All values below are estimates from a machine-learned model of what the named method would give, not calculations or measurements. Some random noise has been added.

If you need the neutral binding energy (referenced to the two isolated neutral defects, positive if pairing is favoured) for the Ta_Mo substitutional defect directly beside a single Mg atom replacing Mo in monolayer MoSe2, ML-predicted HSE06 gives 1.1 eV.
Using ML-predicted HSE06, we find that the capture energy (drop in energy on adding one neutral interstitial to the neutral cluster) for one Zr atom in an interstitial position bound to the dopant-decorated vacancy Sb2V in germanium is 2.3 eV.
Method: ML-predicted HSE06; property: neutral binding energy (referenced to the two isolated neutral defects, positive if pairing is favoured); structure: InGaAs2 (P-4m2) containing O on the As sublattice and one Sc atom in place of a host Ga atom as nearest neighbours; value: about 1.34 eV.
At the ML-predicted r2SCAN level, the interface segregation energy (referenced to the dopant inside the semiconductor, negative if the best interface site attracts it) for an extra O atom between lattice sites at the junction of amorphous In0.8Nb0.2O1.7 and Si(001) (remark: an idealized interface; a learned potential made the glass) is -1.81 eV.
Result for an extra Li atom between lattice sites as a nearest neighbour of F on the P sublattice in GaP (F-43m) (remark: all defects neutral), ML-predicted HSE06 level, defect-defect binding energy: 0.9 eV.
Next is Si2N2O containing a vacancy on the Si sublattice and the Ag_i defect as nearest neighbours, where ML-predicted HSE06 puts the pair dissociation energy (energy needed to split the neutral pair into isolated neutral defects) at 6.9 eV.
Note on Co at an interstitial site where Ta (bcc) meets Ge(001) (remark: an idealized interface): interfacial segregation energy (energy at the preferred interface site, taking the semiconductor interior as zero) with ML-predicted r2SCAN is -1.9 eV.
In the ML-predicted r2SCAN description of a single Te atom replacing Si at the Si(001) face beneath a layer of PdSn3 (remark: an idealized interface), the minimum segregation energy (interface minus semiconductor interior, at the most favourable site) is -2.1 eV.
The value we adopt for the ML-predicted HSE06 association energy (energy released on pairing, with all species neutral) of W at a site normally held by Si immediately neighbouring F at a site normally held by Ge in SiGe is about 3.1 eV.
